Surrogate-model predictions for materials that may not exist.

Crystal & Space group & Functional & Remark & Result \\
\hline
CdBeSe2 & Cc & ML-HSE06 hybrid DFT & - & predicted band gap 2.78 eV \\
1L-ZrSe2 in contact with PtTe & - & ML-r2SCAN+rVV10 with HSE06 band edges & this method failed a lab check & electron barrier 0.24 eV \\
bilayer Sb4Te3S3 & - & ML-r2SCAN+rVV10 & this method failed a lab check & work of separation 0.301 J/m² \\
ZrTe3(10-1)/tetragonal ZrO2(100) stack & - & ML-r2SCAN+rVV10 with HSE06 band edges & this method failed a lab check & electron barrier 2.48 eV \\
AlMnIn2B & P2/m & ML-r2SCAN+rVV10 & - & predicted band gap 0.00 eV \\
Si-terminated Mo3Si(110) with a Sb(0001) overlayer & - & ML-r2SCAN+rVV10 & this method failed a lab check & work of separation 1.21 J/m² \\
amorphous Co56P26C8B10 & - & ML-r2SCAN meta-GGA & a learned potential made the glass; the modulus is about 15% above a fully relaxed glass's & Young's modulus 171 GPa \\
Mn3Ba on amorphous ZrO2 & - & ML-r2SCAN meta-GGA & a learned potential made the glass & unrelaxed work of separation 2.27 J/m² \\
GaInSbSe & P-3m1 & ML-DFT-LDA & - & predicted band gap 0.00 eV \\
amorphous 36HfO2-37.1SnO2-12.4Lu2O3-14.6WO3 (mol%) & - & ML-r2SCAN with HSE06's shift & a learned potential made the glass; this method failed a lab check & predicted Tauc gap 4.03 eV \\
amorphous 52.6SiO2-42.1ZrO2-5.3Bi2O3 (mol%) & - & ML-r2SCAN with HSE06's shift & a learned potential made the glass; this method failed a lab check & predicted Tauc gap 5.12 eV \\
IrSi/GaN(0001) interface & - & ML-r2SCAN with HSE06 band edges & this method failed a lab check & electron barrier 1.00 eV \\
a-Ge0.9Hf0.1O2 on Si & - & ML-r2SCAN with hybrid band edges & a learned potential made the glass; this method failed a lab check & electron barrier 0.74 eV \\
YAlO3(100) covered by ZnAl2Te4(100) & - & ML-r2SCAN+rVV10 with HSE06 band edges & - & valence offset (film less substrate) 1.68 eV \\
PtMo3Co (0001) surface & P3m1 & an ML model of the study of adsorption in HSE06 (starting from r2SCAN's structures) & - & adsorption energy of CO by HSE06 -1.59 eV \\
AlGaO2 & P63/mmc & ML-r2SCAN+U & - & bulk modulus 175 GPa \\